Compound  Symmetry  System  Theory  Remark  Acceptor level (-/0) above Ev [eV]
ordered In0.125Ga0.875As  F-43m, cubic  Ni_In defect  ML-DD-RSH-CAM  further charges may be stable  0.25
BeMg5S6  C2/m, monoclinic  Be_S defect  ML-HSE06  further charges may be stable  3.05
P14SnZn  Pnma, orthorhombic  S_P defect  ML-r2SCAN with HSE06 band edges  further charges may be stable  1.54
O25P6Si5  R-3, rhombohedral  B_Si defect  ML-r2SCAN with HSE06 band edges  further charges may be stable  2.04
MgZn3S4  I-42m  Zn on S's site  ML-DD-RSH-CAM  further charges may be stable  3.77
2H epsilon-GaSe  -  P_Se defect  ML-DD-RSH-CAM  further charges may be stable  0.33
Ca5ZnO6  C2/m  Cr on Zn's site  ML-r2SCAN with HSE06 band edges  further charges may be stable  4.79
MgN2Zr  I4_1/amd, tetragonal  Al_Zr defect  ML-HSE06  further charges may be stable  0.00
BiMgRb2Sb  Cmc2_1, orthorhombic  Va_Rb defect  ML-r2SCAN+rVV10 with HSE06 band edges  further charges may be stable  0.11
AgAlS4Zn2  I-42m, tetragonal  Li_Zn defect  ML-r2SCAN with HSE06 band edges  further charges may be stable  0.44
Ag2MgSSiTe3  Cm, monoclinic  Va_Te defect  ML-DD-RSH-CAM  further charges may be stable  1.28
O3Y2  Ia-3, cubic  Zn_Y defect  ML-PBE0  further charges may be stable  1.49
Al2MgS4  R-3m, rhombohedral  N_S defect  ML-r2SCAN+rVV10 with HSE06 band edges  further charges may be stable  0.70
SrCuTeSeO6  C2/c  Ca on Sr's site  ML-r2SCAN with HSE06 band edges  further charges may be stable  3.43
Ca9Cu2Mn4O14  C2/m, monoclinic  Cu_Mn defect  ML-r2SCAN with HSE06 band edges  further charges may be stable  1.50
Cd3BeTe4  I-42m  Tm on Cd's site  ML-HSE06  further charges may be stable; 4f levels left out  2.10
Ge3Se2Te  Pnma, orthorhombic  Va_Ge defect  ML-r2SCAN+rVV10 with HSE06 band edges  further charges may be stable  0.01
Ca4Sb2O9  P-3c1  interstitial Sb  ML-HSE06  further charges may be stable  3.99
Ca2O4Si  I4/mmm, tetragonal  Fe_Ca defect  ML-r2SCAN with HSE06 band edges  further charges may be stable  4.58
ordered MgTe0.5S0.5  Cm, monoclinic  Va_S defect  ML-HSE06  further charges may be stable  2.88
As2Ba  Pc, monoclinic  H_i defect  ML-HSE06  further charges may be stable  0.73
Al2Ca4O11Si2  C2, monoclinic  Hf_Si defect  ML-HSE06  further charges may be stable  6.01
Ag2CaGeS4  I-4, tetragonal  Ni_Ca defect  ML-HSE06  further charges may be stable  1.60
BrOPr  P4/nmm, tetragonal  Ca_Pr defect  ML-HSE06  further charges may be stable; 4f levels left out  0.56
AsSi3  C2/m, monoclinic  Va_As defect  ML-HSE06  further charges may be stable  0.61
CdP2  P4_32_12, tetragonal  N_P defect  ML-r2SCAN with HSE06 band edges  further charges may be stable  1.90
Ag2PSe3  P2_12_12_1, orthorhombic  N_Se defect  ML-r2SCAN with HSE06 band edges  further charges may be stable  0.19
BaO7Si2Zn2  Cmcm, orthorhombic  Cs_Ba defect  ML-DD-RSH-CAM  further charges may be stable  2.24
cubic BN  -  O_N defect  ML-PBE0  further charges may be stable  6.08
ordered Hg0.5Cd0.5Te  Pmn2_1, orthorhombic  N_Te defect  ML-r2SCAN+rVV10 with HSE06 band edges  further charges may be stable  0.00
AlSb3Sr3  Cmce, orthorhombic  Li_Sr defect  ML-HSE06  further charges may be stable  0.05
YCu3Te3  Pnnm  Cu on Te's site  ML-HSE06  further charges may be stable  0.51